Output of a DFT surrogate for possibly hypothetical materials (not simulated directly):

| formula | symmetry | method | CIE L* |
|---|---|---|---|
| monoclinic Sc3Pt4Zn2 | C2/m | ML-r²SCAN | 76 |
| cubic AcAg | Pm-3m | ML-r²SCAN | 75 |
| tetragonal Lu2TaRh9 | P4/mmm | ML-r²SCAN | 82 |
| hexagonal LaRuAl | P6_3/mmc | ML-r²SCAN | 82 |
| SiCo4In | F-43m | ML-r²SCAN | 82 |
| tetragonal Mo2Ru | I4/mmm | ML-r²SCAN | 84 |
| hexagonal Sc6GaSb2 | P-62m | ML-r²SCAN | 72 |
| Ba2Sr8Ir | Pmmm | ML-r²SCAN | 80 |
| hexagonal InGa2Ge3 | P6/mmm | ML-r²SCAN | 87 |
| orthorhombic Cr3IrP | Cmcm | ML-r²SCAN | 78 |
| SrCo5Al | P4/mmm | ML-r²SCAN | 81 |
| CeCo4B4-type LuRh4B4 | - | ML-r²SCAN | 77 |
| orthorhombic VMnAu | Pnma | ML-r²SCAN | 77 |
| tetragonal DyPt2Sn2 | I4/mmm | ML-r²SCAN | 74 |
| V2ZrCr | Immm | ML-r²SCAN | 79 |
| orthorhombic PaP2 | Pnma | ML-r²SCAN | 76 |
| Pt6Zn8Au | R-3 | ML-r²SCAN | 81 |
| orthorhombic U8VMo2Tc | Pmmm | ML-r²SCAN | 84 |
| tetragonal TbPd2Ge2 | I4/mmm | ML-r²SCAN | 74 |
| trigonal Li5Mg2ScZn10 | P3m1 | ML-r²SCAN | 86 |
| MoFeGaC | P-3m1 | ML-r²SCAN | 76 |
| Mg2Co3P | P63/mmc | ML-r²SCAN | 79 |
| tetragonal Y2MgCo3NiAu | P4_2/m | ML-r²SCAN | 80 |
| cubic CrTiAu4 | F-43m | ML-r²SCAN | 78 |